Calculated results with some random noise added

Within approximate HSE06, an O-for-C substitution in 3C-CSi is found to have a (2+/1+) CTL above the VBM of 1.8 eV.
Within approximate HSE06, interstitial H adjacent to a C-for-As substitution in cubic AsB (#216) is found to have a (0/1−) CTL above the VBM of 0.99 eV.
B on Al's site next to Be on Al's site in wurtzite AlN (P63mc) was studied in approximate HSE06 (remark: the host may rearrange around B_Al–Be_Al(+1)), where its (1+/0) CTL above the VBM equals 0.05 eV.
Within approximate HSE06, a P-for-Se substitution adjacent to an O-for-Se substitution in 2H-Se2W is found to have a (0/1−) CTL above the VBM of 0.28 eV.
Within approximate HSE06, an O interstitial adjacent to a Ti-for-Hf substitution in ferroelectric orthorhombic HfO2 (remark: Ti_Hf–O_i(-6) may not be converged) is found to have a (4−/6−) CTL above the VBM of 5.62 eV.
An O interstitial adjacent to a Nb-for-Zr substitution in monoclinic O2Zr (#14) was studied in approximate HSE06 (remark: Nb_Zr–O_i(-3) is lower with its parts further apart; the host may rearrange around Nb_Zr–O_i(-3)), where its (2−/3−) CTL above the VBM equals 5.46 eV.
La on Zr's site next to W on Hf's site in HfZrO4 (Pc) (an ordered alloy) was studied in approximate HSE06, where its (1−/2−) CTL above the VBM equals 5 eV.
Within approximate HSE06, a La-site vacancy adjacent to a Hf-for-La substitution in hexagonal La2O3 is found to have a (2−/3−) CTL above the VBM of 5.05 eV.
Within approximate HSE06, Ge on Si's site next to Si on N's site in β-Si3N4 (P63/m) (remark: Ge_Si–Si_N(+1) can rearrange into a lower defect; the host may rearrange around Ge_Si–Si_N(+1); Ge_Si–Si_N can rearrange into a lower defect) is found to have a (1+/1−) CTL above the VBM of 2.42 eV.
Mn on Ga's site next to a vacancy of N in wurtzite GaN (P63mc) was studied in approximate HSE06, where its (0/1−) CTL above the VBM equals 2.87 eV.
A F-for-O substitution adjacent to a Cl-for-O substitution in alpha-Al2O3 was studied in approximate HSE06 (remark: a lower state of Cl_O–F_O(+3) may be missing), where its (3+/2+) CTL above the VBM equals 0.58 eV.
Within approximate HSE06, interstitial Na adjacent to a Ga-for-Si substitution in alpha-quartz O2Si (remark: the host may rearrange around Ga_Si–Na_i(-2); Ga_Si–Na_i(-2) may not be converged; some electrons of Ga_Si–Na_i(-2) may be the host's own) is found to have a (0/2−) CTL above the VBM of 7.24 eV.
Interstitial H adjacent to a substitutional Pt dopant in c-Si was studied in approximate HSE06, where its (1+/0) CTL above the VBM equals 0 eV.
Within approximate HSE06, a Zn-for-Ga substitution adjacent to a Fe-for-Ga substitution in β-Ga2O3 (#12) is found to have a (2+/1+) CTL above the VBM of 0.34 eV.